Task: estimate the ML-r2SCAN meta-GGA result for a Mo$_3$Ca/amorphous Al$_2$O$_3$ gate stack, with 2 O/nm² at the interface (remark: a learned potential made the glass).
Answer: unrelaxed work of separation 2.50 J/m²

Q: What does ML-r2SCAN meta-GGA give for K$_2$GeF$_4$ (space group Cmcm, no. 63)?
A: The energy of formation is -2.67 eV/atom.

Q: What does ML-r2SCAN+rVV10 give for BiGaO$_3$ (space group P2/m, no. 10)?
A: The energy of formation is -1.69 eV/atom.

Q: What does ML-r2SCAN meta-GGA give for InSr on amorphous HfO2 (remark: a learned potential made the glass)?
A: The unrelaxed work of separation is 2.15 J/m².

Q: What does an ML model of a learned potential give for amorphous Si48La37Al15 oxynitride with 31% N?
A: The density is 4.38 g/cm³.

Task: estimate the ML-HSE06 hybrid DFT result for UNa2Br6 (space group P-3m1).
Answer: predicted band gap 3.03 eV

Task: estimate the ML-RPBE result for the (001) surface of ZrRuBa (space group Pnma, no. 62).
Answer: adsorption energy of C by RPBE 2.84 eV

Q: What does ML-r2SCAN meta-GGA give for ScMn5 (space group P63mc)?
A: The predicted band gap is 0.00 eV.

Task: estimate the ML-r2SCAN+rVV10 result for Si2O3F2 (space group C2).
Answer: bulk modulus 20.9 GPa

Task: estimate the ML-r2SCAN meta-GGA result for Ti15Fe9Re6Sb6As4 (space group I4/mmm).
Answer: plasma frequency 1.73 eV

Q: What does ML-r2SCAN meta-GGA give for amorphous Ta52Si27Mg21 oxide (remark: a learned potential made the glass)?
A: The predicted gap with tail states is 3.80 eV.

Task: estimate the ML-HSE06 hybrid DFT result for germanium scandium oxynitride glass (Ge$_{0.76}$Sc$_{0.24}$O$_{1.04}$N$_{0.56}$) (remark: a learned potential made the glass).
Answer: predicted gap with tail states 3.69 eV

Task: estimate the ML model of a dielectric-dependent hybrid with spin–orbit coupling result for the β-Al$_{0.5}$In$_{0.5}$GaO$_3$–β-Al$_{1.5}$In$_{0.25}$Ga$_{0.25}$O$_3$ heterointerface grown on β-Ga$_2$O$_3$(001) (remark: this method failed a lab check).
Answer: electron barrier from the first layer into the second 0.91 eV

Q: What does ML-r2SCAN with HSE06 band edges give for NbCr$_2$ in contact with GaN(10-10) (remark: this method failed a lab check)?
A: The electron barrier is 0.71 eV.

Q: What does ML-HSE06 with spin–orbit coupling give for the MgSe$_{0.9375}$Te$_{0.0625}$–In$_{0.75}$Al$_{0.25}$P heterointerface grown on AlSb(001) (remark: this method failed a lab check)?
A: The electron barrier from the first layer into the second is -0.58 eV.

Q: What does ML-r2SCAN with hybrid band edges give for amorphous Al0.9La0.1O1.5 on InAs (remark: a learned potential made the glass; this method failed a lab check)?
A: The electron barrier is 3.69 eV.

Q: What does an ML model of the study of a defect (r2SCAN+rVV10, against HSE06's band edges) give for N on O's site in ZnTiO3 (space group R-3) (remark: further charges may be stable)?
A: The defect's formation energy in mid-gap, under the growth that favours it is 2.14 eV.

Task: estimate the ML-r2SCAN+rVV10 result for Dy$_4$MgCdS$_8$ (space group Fd-3m, no. 227).
Answer: mean electron mass 0.34 m_e

Q: What does ML-r2SCAN, with HSE06's ε∞ give for Mn$_9$Ga$_6$Bi$_3$O$_{26}$ (space group P1, no. 1)?
A: The static permittivity is 19.2.

Q: What does ML-r2SCAN+rVV10 give for B$_8$H$_{16}$Br$_2$O$_2$S$_2$ (space group P2$_1$/c, no. 14)?
A: The hole mass is 8.4 m_e.

Q: What does ML-r2SCAN meta-GGA give for AlIn$_3$AsP$_3$ (space group P-1, no. 2)?
A: The mean lattice thermal conductivity with one isotope of each element at 300 K by the Boltzmann equation in r2SCAN is 23.0 W/(m K).

Q: What does ML-r2SCAN+rVV10 give for La2CuAsS5 (space group Cmc21)?
A: The mean lattice thermal conductivity with one isotope of each element at 300 K by the Boltzmann equation in r2SCAN is 1.38 W/(m K).

Task: estimate the ML-r2SCAN+rVV10 result for the (0001) surface of Y9Bi2Te8 (space group R-3m).
Answer: work function 4.83 eV

Task: estimate the ML-r2SCAN with HSE06 band edges result for Zr replacing Lu in orthorhombic lutetium molybdate (in the growth that favours it most) (remark: further charges may be stable).
Answer: formation energy with Fermi level in mid gap -0.49 eV

Q: What does ML-HSE06 hybrid DFT give for N replacing As in FeSi$_4$As$_4$ (space group P1, no. 1) (remark: further charges may be stable)?
A: The transition level above valence band (0/-1) is 1.48 eV.

Task: estimate the ML-r2SCAN+rVV10 result for the Zr$_2$PTe$_2$ homobilayer (remark: this method failed a lab check).
Answer: work of separation 0.361 J/m²

Task: estimate the ML-r2SCAN+U result for K$_3$Ba$_2$PuO$_6$ (space group Pbcn, no. 60).
Answer: hole mass 17.1 m_e

Q: What does ML-r2SCAN+U give for Na4MgCoGe2O8 (space group C2/c) (remark: without LO-TO splitting)?
A: The top optical phonon is 766 cm-1.

Task: estimate the ML-r2SCAN+rVV10 result for Ta4BeAl (space group I422).
Answer: energy of formation -0.23 eV/atom

Q: What does ML-r2SCAN meta-GGA give for LaErSc$_2$O$_6$ (space group Pmc2$_1$, no. 26) (remark: 4f levels left out)?
A: The predicted band gap is 4.90 eV.

Task: estimate the ML-HSE06 with spin–orbit coupling result for the Si$_{0.0625}$Ge$_{0.84375}$Sn$_{0.09375}$–Si$_{0.6875}$Ge$_{0.28125}$Sn$_{0.03125}$ heterointerface grown on Si$_{0.25}$Ge$_{0.75}$(110) (remark: this method failed a lab check).
Answer: hole barrier from the first layer into the second 0.66 eV

Q: What does ML-r2SCAN meta-GGA give for crystalline CuIr on amorphous HfO2 with 2 O/nm² between them (remark: a learned potential made the glass)?
A: The unrelaxed work of separation is 1.77 J/m².